Provenance: each value below was estimated by a machine-learned model emulating the named method, and none was calculated or measured. Some random noise has been added.

At the ML-estimated r2SCAN+rVV10 level, the relaxed film-substrate work of separation for the Pd(111)/SrSnO3(001) (orthorhombic perovskite structure) interface with F at a dose of 8.7e14 cm^-2 (remark: this method failed a lab check: a work of adhesion's change between two substrates) is about 2.1 J/m2.
The ML-estimated HSE06 value of the binding energy (separated minus paired, all defects neutral) for the V_B defect as a nearest neighbour of interstitial Na in zinc-blende BAs is 2.95 eV.
We consider the first-neighbour pair formed by a single N atom replacing Te and a single S interstitial in CdTe, for which the ML-estimated HSE06 binding energy (drop in energy from two distant neutral defects to one neutral pair) is 1.4 eV.
In the case of the Cr interstitial at the HfRh/Si(001) interface (remark: an idealized interface), the dopant segregation energy (positive if the dopant prefers the semiconductor interior to every interface site) from ML-estimated r2SCAN is -1.37 eV.
Method: ML-estimated HSE06; property: total binding energy (fully separated minus clustered, neutral charge states throughout); structure: a vacancy whose nearest neighbours include two In and two Ge in Si (Fd-3m); value: about 4.45 eV.
If you need the dopant segregation energy (positive if the dopant prefers the semiconductor interior to every interface site) for a single As atom replacing Si at the interface that Si(110) forms with HfN (remark: an idealized interface), ML-estimated r2SCAN gives -1.34 eV.
